Surrogate-model predictions for materials that may not exist:

Compound & Method & Remark & Result \\
\hline
interface of In0.5625Al0.125Ga0.3125P with GaAsSb (Sb content 50%) on a (001) InP substrate & ML-HSE06+SOC & this method failed a lab check & VBM of In0.5625Al0.125Ga0.3125P relative to GaAs0.5Sb0.5 -0.72 eV \\
interface of Al0.3125Ga0.6875As0.5625P0.4375 with Si on a (001) Si substrate & ML-HSE06+SOC & this method failed a lab check & VBM of Al0.3125Ga0.6875As0.5625P0.4375 relative to Si 0.11 eV \\
interface of InAlP (In content 81.25%) with In0.4375Al0.5625As0.625P0.375 on a (110) InP substrate & ML-HSE06+SOC & this method failed a lab check & VBM of In0.8125Al0.1875P relative to In0.4375Al0.5625As0.625P0.375 -0.15 eV \\
interface of Al0.125Ga0.875As0.375P0.625 with AlAs on a (110) GaAs0.8125P0.1875 substrate & ML-HSE06+SOC & this method failed a lab check & VBM of Al0.125Ga0.875As0.375P0.625 relative to AlAs 0.22 eV \\
interface of InGaP (In content 56.25%) with GaAsSb (Sb content 25%) on a (001) ZnSe substrate & ML-HSE06+SOC & this method failed a lab check & VBM of In0.5625Ga0.4375P relative to GaAs0.75Sb0.25 -0.85 eV \\
In0.25Al0.75Sb/In0.875Al0.125Sb on InAs(001) & ML-HSE06+SOC & this method failed a lab check & VBM of In0.25Al0.75Sb relative to In0.875Al0.125Sb -0.44 eV \\
AlN/In0.1875Al0.3125Ga0.5N on GaN(10−10) & ML-HSE06+SOC & this method failed a lab check & VBM of AlN relative to In0.1875Al0.3125Ga0.5N -0.55 eV \\
interface of AlInSb (Al content 18.75%) with Cd0.875Mg0.125S0.6875Se0.3125 on a (110) In0.125Ga0.875Sb substrate & ML-HSE06+SOC & this method failed a lab check & VBM of Al0.1875In0.8125Sb relative to Cd0.875Mg0.125S0.6875Se0.3125 1.92 eV \\
interface of ZnCdTe (Zn content 6.25%) with CdTe on a (001) Hg0.25Cd0.75Te substrate & ML-HSE06+SOC & this method failed a lab check & VBM of Zn0.0625Cd0.9375Te relative to CdTe 0.00 eV \\
interface of InAlP (In content 50%) with InAlAs (In content 18.75%) on a (001) GaAs substrate & ML-HSE06+SOC & this method failed a lab check & VBM of In0.5Al0.5P relative to In0.1875Al0.8125As -0.41 eV \\
interface of Zn0.8125Cd0.1875S0.875Te0.125 with Al0.375Ga0.625As0.8125P0.1875 on a (001) AlAs0.1875P0.8125 substrate & ML-HSE06+SOC & this method failed a lab check & VBM of Zn0.8125Cd0.1875S0.875Te0.125 relative to Al0.375Ga0.625As0.8125P0.1875 -0.83 eV \\
MgS0.3125Te0.6875/In0.0625Ga0.9375As0.3125Sb0.6875 on Al0.125Ga0.875Sb(001) & ML-HSE06+SOC & this method failed a lab check & VBM of MgS0.3125Te0.6875 relative to In0.0625Ga0.9375As0.3125Sb0.6875 -1.41 eV \\